Learned estimates of DFT results for known or invented materials (not first-principles results)

With ML-HSE06, we obtain for Ge(OH)F (P42/mcm) an electronic permittivity of 3.0.
With ML-r2SCAN, we obtain for GaGeSb2Ir4 (Cmcm) a formation energy of -0.2 eV per atom.
Calculations on the Ge2OF5 (30-1) surface (C2/m) with ML-r2SCAN+rVV10 yield an ionization energy of 8.8 eV.
With ML-r2SCAN, we obtain for Ti2Pd on silicon (111), with Be segregation an interface energy of 0.0 J/m².
With ML-r2SCAN+rVV10, we obtain for amorphous Hf27.4Y10Si1.2O39.9N21.5 (remark: a learned potential made the glass) a formation energy of -3.0 eV/atom.
Calculations on the ScSi (110) surface (Cmcm) with ML-r2SCAN yield a surface energy of 1.7 J/m².
With ML-r2SCAN+rVV10, we obtain for the C13H17NO2Se (010) surface (P-1) a surface energy of 0.1 J/m².
Calculations on CoPt6Sn (P4/mmm) with ML-r2SCAN yield a shear modulus of 73 GPa.